Machine-learning estimates, not calculations

With ML-predicted r2SCAN+rVV10, we obtain for a fcc Rh(100)/tetragonal AgAuF$_{4}$(110) stack (remark: this method failed a lab check: work of separation) a work of separation of 1.37 J/m^2.
Calculations on an orthorhombic Sc$_{2}$Se$_{3}$(001)/cubic Cu$_{3}$VS$_{4}$(110) stack with ML-predicted r2SCAN+rVV10 yield a work of separation of 0.92 J/m^2.
With ML-predicted r2SCAN+rVV10, we obtain for a cubic MgTe$_{2}$(110)/cubic YN(100) stack a work of separation of 0.91 J/m^2.
With ML-predicted r2SCAN+rVV10, we obtain for a monoclinic Ni$_{3}$Sn$_{4}$(100)/hexagonal Co(0001) stack a work of separation of 2.98 J/m^2.